Estimates, from a fitted model

ML-estimated band gap [eV]:
cubic EuCr$_3$Fe$_4$O$_{12}$ (Im$\bar{3}$, No. 204) | 1.2
Sr$_3$Ga$_3$C$_{0.4}$N$_{4.6}$ | 2.3
Ag$_4$Hf$_7$Se$_{16}$ | 1.1
BiZnAsO | 0.66
NbCuHO3 | 2.0
Bi0.52Sb1.48Te3 | 0.17
BaSrGeS4 | 3.4
PbMo$_{0.95}$S$_{0.05}$O$_4$ | 3.6